Machine-learning estimates, not calculations

tetragonal HfSiO₄ [I4₁/amd, no. 141], titanium–zinc complex (Ti_Hf–Zn_Si); surrogate HSE06 (remark: shallow levels aren't counted); (+/0) thermodynamic transition level below the conduction band edge 6.75 eV
rutile TiO₂ [P4₂/mnm, no. 136], beryllium–magnesium complex (Be_Ti–Mg_Ti); estimated HSE06; binding energy ((Be_Ti-Mg_Ti)⁰ from Be_Ti⁰ + Mg_Ti⁰, isolated defects minus complex) 0.85 eV
GaN, tantalum–carbon complex (Ta_Ga–Cᵢ); estimated HSE06; binding energy ((Ta_Ga-Cᵢ)⁺ from Ta_Ga⁺ + Cᵢ⁰, isolated defects minus complex) 1.52 eV
Ge, manganese interstitial migration, singly positive; surrogate HSE06; migration barrier 0.37 eV
Y3Al5O12 [Ia-3d], As migration by the interstitial mechanism, garnet, charge +1; ML-estimated HSE06; migration barrier 0.8 eV
α-Al₂O₃, molybdenum–lithium complex (Mo_Al–Liᵢ); ML-HSE06 (remark: shallow levels aren't counted); (-/2-) thermodynamic transition level above the valence band edge 7.66 eV
beta-Ga2O3 [C2/m], As on O's site next to Ti on Ga's site; ML-estimated HSE06; binding energy ((As_O-Ti_Ga)⁶⁺ from As_O⁵⁺ + Ti_Ga⁺, isolated defects minus complex) -1.35 eV
sinoite (Si₂N₂O), germanium–yttrium complex (Ge_Si–Y_Si); ML-estimated HSE06; binding energy (neutral defects, isolated defects minus complex) 0.21 eV